Machine-learning estimates, not calculations

Be replacing a Hf atom next to a Sn atom occupying a Hf site in monoclinic HfO2 was studied in ML-HSE06 (remark: shallow levels aren't counted), where its charge transition level (0/-2) below the conduction band minimum equals 4.23 eV. Within estimated r2SCAN, interstitial Co atoms [+1] in SiC [F-43m] (3C) is found to have a diffusion barrier of 2.46 eV. Within ML-estimated HSE06, the Ga_Zr substitutional defect with Mn at a site normally held by Zr as its nearest neighbour in Hf0.5Zr0.5O2 in hafnia's polar orthorhombic form, with Hf and Zr in alternate (001) planes (remark: shallow levels aren't counted) is found to have a transition level above valence band (0/-1) of 1.3 eV. Within ML-estimated HSE06, Ba replacing a Mg atom paired with a Te atom occupying an O site in rock-salt MgO (remark: shallow levels aren't counted) is found to have a ε(+4/+3) referenced to the valence band edge of 0.49 eV. Within ML-predicted HSE06, one Al atom in place of a host Zr atom paired with a single Zn atom replacing Zr at nearest-neighbour distance in baddeleyite (ZrO2) is found to have a fixed-charge binding energy (q = +1) of 1.26 eV. Within surrogate HSE06, a complex of Cd substituting for Ga and a K_i interstitial in beta-Ga2O3 is found to have an energy released by the reaction Cd_Ga(0) + K_i(+1) → Cd_Ga–K_i(+1) of 0.27 eV. Within ML-estimated HSE06, interstitial Fe next to interstitial vanadium (V, which isn't a vacancy) in diamond cubic Si [Fd-3m] (remark: shallow levels aren't counted) is found to have a charge-state transition level (+/0) referenced to the VBM of 0.89 eV. Within ML-estimated DFT-HSE06, C on Ti's site next to interstitial vanadium (V, which isn't a vacancy) in anatase TiO2 [I41/amd] is found to have a pair binding energy (C<sub>Ti</sub><sup>×</sup> + vanadium<sub>i</sub><sup>••</sup> -> (C<sub>Ti</sub>–vanadium<sub>i</sub>)<sup>••</sup>, > 0 is attractive) of 1.17 eV. Fe on Si's site next to Ga on Si's site in α-quartz SiO2 was studied in ML-HSE06, where its binding energy (positive if they attract) (between neutral defects) equals 1.02 eV. The Lu_Al-Si_O complex in α-Al2O3 was studied in ML-HSE06, where its binding energy (attraction positive) for Lu_Al(0) + Si_O(+1) → Lu_Al–Si_O(+1) equals 0.74 eV. Within ML-estimated HSE06, Sn occupying one Ga site next to the Li_Ga substitutional defect in wurtzite GaN [P63mc] is found to have a E_B (neutral) of 3.23 eV. Within ML-predicted HSE06, substitutional scandium on the aluminum sublattice paired with substitutional tellurium on the nitrogen sublattice in wurtzite AlN is found to have a binding energy at E_F = mid-gap of 0.18 eV. Within estimated r2SCAN, vacancy-mediated Zn_C (V_C partner) in TiC (rock-salt) is found to have a diffusion barrier of 4.77 eV. S migration by the interstitial mechanism in GeO2 [P42/mnm] (rutile, charge 0) was studied in ML-HSE06, where its migration enthalpy equals 0.89 eV. Within surrogate HSE06, a Cl_i interstitial next to an extra, interstitial Li atom in zinc-blende GaAs [F-43m] (remark: shallow levels aren't counted) is found to have a +2/0 level relative to the VBM of 0.41 eV. Within ML-HSE06, P on Zn's site next to S on O's site in crystalline InGaZnO4, with Ga and Zn ordered in rows is found to have a binding energy of the complex formed via P_Zn(+3) + S_O(+2) → P_Zn–S_O(+5) of -1.22 eV. Within ML-estimated HSE06, In in place of one Zn atom beside C substituting for Zn in wurtzite ZnO (remark: shallow levels aren't counted) is found to have a transition level above valence band (+3/+1) of 1.74 eV. Within surrogate HSE06, a Cl interstitial defect paired with a substitutional vanadium dopant in germanium-I is found to have a pairing energy for (vanadium_Ge-Clᵢ)× from vanadium_Ge′ + Clᵢ• (isolated defects minus complex) of 1.29 eV. The Ti-on-Al substitution as a nearest neighbour of P substituting for Al in rhombohedral LaAlO3 [R-3c] was studied in ML-estimated HSE06 (remark: shallow levels aren't counted), where its +2/0 level, VBM-referenced equals 4.36 eV.